Learned estimates of DFT results for materials that may not exist (not simulated directly)

ML-r²SCAN, quasi-harmonic to first order run on Mg3B4 (Immm) finished: r2SCAN-calculated average linear thermal expansivity at T = 300 K = 11.3 ppm/K
ML-DFT-r2SCAN run on Pt4S (P-42_1c) finished: average linear thermal expansivity at T = 300 K = 10.2 ppm/K
ML-r²SCAN, quasi-harmonic to first order run on Sr4Gd2NiAl2O11 (C2/m) finished: r2SCAN-calculated average linear thermal expansivity at T = 300 K = 10.9 ppm/K
ML-DFT-r2SCAN run on Ta3V2Ge3 (P6_3/mcm) finished: average linear thermal expansivity at T = 300 K = 7.7 ppm/K